A fitted model's guesses for possibly hypothetical materials

## Sr2Mg2Sb2O (space group I4/mmm)
ML-r2SCAN+rVV10 results
remark: without LO-TO splitting
ω_max(Γ): 353 cm-1

## Y3AgGeS7 (space group P63), Vac_S, at the chemical potential limit most favorable to the defect
ML-r2SCAN with HSE06 band edges results
remark: further charges may be stable
formation energy with the Fermi level at midgap: 1.2 eV

## TaBe3 (space group R-3m), (0001) slab
ML-RPBE results
RPBE-calculated adsorption energy E_ads for OH: -1.5 eV

## MnZr4(PO4)6 (space group R-3), migration of the P vacancy, ion charge: 2, path: the easiest
ML-HSE06 on a learned potential's paths results
barrier height for migration: 2.2 eV